{"compound": "amorphous BiOxNy (O:N = 55:45)", "method": "ML-r2SCAN+rVV10", "remark": "a learned potential made the glass", "formation energy [eV/atom]": -0.6}
{"compound": "amorphous Al0.5Sn0.19Ga0.16W0.15O1.82", "method": "ML-r2SCAN+rVV10", "remark": "a learned potential made the glass", "formation energy [eV/atom]": -2.5}